ML estimates for known or invented materials (not simulated directly)

tetragonal Ba4MgO5 (I4); ML-DFT (r2SCAN) (remark: without LO-TO splitting); highest Γ-point phonon frequency 447 cm^-1
film of Au(111) (Fm-3m) on ZnGa2O4(111) (Fd-3m); ML-r²SCAN+rVV10 (remark: this method failed a lab check); separation work 1.7 J m-2